Estimates, from a fitted model

Columns: ML-estimated enthalpy of formation [eV per atom]; ML-estimated volume per atom [Å³]
Rh2Np | -0.58 17.32
ThP2Se7 | -0.69 28.1
ThMoO | -1.95 16.89
Au3U [Pm-3m] | -0.36 19.56
IrMnUO6 | -2.24 12.12
Th3Y2Se4O5 | -3.23 18.64
Th5Te4 | -1.17 29.4
U3CaRb4O12 | -3.05 16.64
UWO5 | -2.86 13.95
Pu2Te3 | -1.42 30.8
U2Np | -0.05 20.6
Th3Ag3Sb4As | -0.79 25.0
Pt4UO | -1.02 15.95
U0.9Ti2.1O6 [C2/m] | -3.42 12.29
RhPu | -0.70 19.75
ThGe2 | -0.62 22.9